A fitted model's guesses for known or invented materials (not simulated directly):

| Formula | Symmetry | Functional | Result |
|---|---|---|---|
| BiNbNp2O12Tl4 | Pm, monoclinic | ML-r²SCAN | average phonon frequency ⟨ω⟩ 258 cm^-1 |
| CrO7Sc3 | P-1, triclinic | ML-r²SCAN+U | magnetic moment 0.107 μB per atom |